Machine-learning estimates, not calculations

* Co(0001) coating on FeB-type TiSi(210): ML-r2SCAN+rVV10 (remark: this method has passed no lab check, and failed one on pairs that react) reversible work per unit area to separate the interface into two free surfaces 3.77 J/m^2
* Ni(001) on MoSi2(101) (molybdenum disilicide structure): ML-r2SCAN+rVV10 (remark: this method has passed no lab check, and failed one on pairs that react) reversible work per unit area to separate the interface into two free surfaces 4.39 J/m^2
* film of fcc Rh(110) on tetragonal HfSiS(001): ML-r2SCAN+rVV10 work per unit area to separate the interface into two free surfaces 2.08 J/m^2
* film of orthorhombic SrCaSi(101) on orthorhombic RuSb2(010): ML-r2SCAN+rVV10 work per unit area to separate the interface into two free surfaces 1.6 J/m^2